Machine-learning estimates for materials that may not exist (not calculations):

Q: What does ML-r²SCAN give for B₂C₂O₄ (space group Pbam) (remark: without LO-TO splitting)?
A: The highest phonon wavenumber at q = 0 (without LO–TO splitting) is 1910 1/cm.

Task: estimate the ML-r²SCAN result for HoRbF₄ (space group P1) (remark: without LO-TO splitting).
Answer: highest phonon wavenumber at q = 0 (without LO–TO splitting) 464 1/cm